# Predictions of a model fitted to DFT for known or invented materials

We ran ML-r2SCAN+rVV10 on a Ba₃BTe₃As(10-12) slab (P6₃/mmc) and found that its E_vac − E_VBM is 3.60 eV.
When the (11-22) surface of BaCdNiF6 (P-31c) is calculated with ML-r2SCAN+U, the E_vac − E_VBM is 6.81 eV.
When a (001) slab of CsCaBi intermetallic (P4/nmm) is calculated with ML-DFT (r2SCAN), the E_vac − E_VBM is 2.37 eV.
We ran ML-r2SCAN+U+rVV10 on a nickel tantalate(010) slab (P-1) and found that its E_vac − E_VBM is 7.58 eV.
When a NaSr₂SbO₆(112) slab (P2₁/c) is calculated with ML-r2SCAN+rVV10, the E_vac − E_VBM is 5.52 eV.
When a (010) slab of cerium titanium oxide (CeTi₃O₈) (P2/c) is calculated with ML-DFT (r2SCAN), the E_vac − E_VBM is 7.58 eV.
When a (010) slab of lithium magnesium vanadium oxide (LiMgVO₄) (Cmcm) is calculated with ML-r2SCAN+U, the E_vac − E_VBM is 8.17 eV.
When a Cd₂₁Te₂₂S(011) slab (P-1) is calculated with ML-DFT (r2SCAN), the E_vac − E_VBM is 5.44 eV.
When the (001) surface of Be4Cu2MoRhO8 (P-1) is calculated with ML-DFT (r2SCAN), the E_vac − E_VBM is 4.57 eV.
When a TaSnO₃N(001) slab (Cm) is calculated with ML-DFT (r2SCAN), the E_vac − E_VBM is 6.36 eV.
When a (010) slab of yttrium bismuth cerium oxide (YBiCe₂O₈) (Imm2) is calculated with ML-r2SCAN+U, the E_vac − E_VBM is 7.12 eV.
We ran ML-DFT (r2SCAN) on a Pd₂SeS₃(101) slab (P2₁) and found that its E_vac − E_VBM is 5.43 eV.
When a (102) slab of rubidium mercury tin selenide (Rb₂HgSnSe₄) (I-42m) is calculated with ML-DFT (r2SCAN), the E_vac − E_VBM is 4.71 eV.
When the (001) surface of Tl2HfSeS2 (P21/m) is calculated with ML-r2SCAN+rVV10, the E_vac − E_VBM is 4.42 eV.
When a niobium oxyphosphate(100) slab (Pna2₁) is calculated with ML-DFT (r2SCAN), the E_vac − E_VBM is 8.81 eV.
We ran ML-r2SCAN+rVV10 on the (10-2) surface of K2Na2UNbCu3S8 (P-1) and found that its E_vac − E_VBM is 3.80 eV.
When a Sr₂AgP₂O₈(131) slab (C2/m) is calculated with ML-DFT (r2SCAN), the E_vac − E_VBM is 6.38 eV.
When a (10-11) slab of strontium beryllium arsenide (SrBe₂As₂) (P-3m1) is calculated with ML-DFT (r2SCAN), the E_vac − E_VBM is 3.60 eV.
We ran ML-r2SCAN+U on the (01-12) surface of PbTiF6 (R-3) and found that its E_vac − E_VBM is 8.95 eV.
When a barium nitride(311) slab (C2/m) is calculated with ML-DFT (r2SCAN), the E_vac − E_VBM is 1.83 eV.
We ran ML-DFT (r2SCAN) on a (10-14) slab of strontium ruthenium oxide (Sr₄RuO₆) (R-3c) and found that its E_vac − E_VBM is 2.15 eV.
We ran ML-DFT (r2SCAN) on a (32-51) slab of calcium tin oxide (Ca₂Sn₃O₈) (R-3m) and found that its E_vac − E_VBM is 6.19 eV.
When an InBe₂PN₄(010) slab (Pc) is calculated with ML-DFT (r2SCAN), the E_vac − E_VBM is 5.42 eV.
When a CSBF₄(001) slab (P2₁2₁2₁) is calculated with ML-r2SCAN+rVV10, the E_vac − E_VBM is 8.07 eV.